Machine-learning estimates, not calculations

With ML-estimated r2SCAN, we obtain for Ti-site Re with an adjacent Ti vacancy, q = -3 in TiO2 (rutile) a migration barrier of 2.62 eV.
Calculations on vacancy-mediated rhenium diffusion in SiC in P63mc (4H, on Si's site, paired with a vacancy of Si, charge -1) with ML-estimated HSE06 yield a kinetic barrier to long-range diffusion of 4.35 eV.
With ML-estimated HSE06, we obtain for a nearest-neighbor pair of substitutional tantalum on the hafnium sublattice and carbon in place of one hafnium atom in monoclinic HfO2 (remark: shallow levels aren't counted) a thermodynamic -3/-4 level above the valence band of 5.14 eV.
Calculations on the C_O-Sb_Sn pair in rutile SnO2 with estimated HSE06 (remark: shallow levels aren't counted) yield a transition level above valence band (+5/+3) of 1.23 eV.
Calculations on the nearest-neighbour pair of a single Sc atom replacing Al and H at an interstitial site in α-Al2O3 with ML-estimated HSE06 (remark: shallow levels aren't counted) yield a ε(+1/-1) above the valence band maximum of 5.21 eV.
With surrogate HSE06, we obtain for the Ni_La-N_i pair in rhombohedral perovskite LaAlO3 a binding energy (positive if they attract) (Ni_La(0) + N_i(+2) → Ni_La–N_i(+2)) of 2.11 eV.
Calculations on interstitial potassium beside lanthanum in place of one boron atom in h-BN with estimated HSE06 yield a reaction energy gain for La_B(0) + K_i(-1) → La_B–K_i(-1) of 2.06 eV.
Calculations on a single P atom replacing O and the I-on-O substitution side by side in periclase (MgO) with ML-predicted HSE06 (remark: shallow levels aren't counted) yield a +1/0 charge-state transition energy above the VBM of 2.7 eV.
With ML-HSE06, we obtain for the P_O-Re_Sc pair in cubic Sc2O3 in Ia-3 a charge-conserving binding energy for P_O(-1) + Re_Sc(-1) → P_O–Re_Sc(-2) of 0.98 eV.
With ML-estimated r2SCAN, we obtain for Pd in interstitial configuration with charge +2 in LiTaO3 in R3c (rhombohedral) a long-range migration barrier of 1.85 eV.
With estimated HSE06, we obtain for a nearest-neighbor pair of a C_i interstitial and C substituting for Se in zinc-blende ZnSe in F-43m a binding energy (positive if they attract) (Fermi level at the valence band's top) of 2.55 eV.
With estimated HSE06, we obtain for a complex of F substituting for O and Re at a Ga site in β-Ga2O3 (remark: shallow levels aren't counted) a +4/+3 thermodynamic level below the CBM of 3.01 eV.